crystal  theory  remark  work of adhesion Wad (at most 2γ_metal) [J m-2]
Bi(0001) coating on HfGeO₄(112)  ML-r²SCAN+rVV10  this method failed a lab check  0.6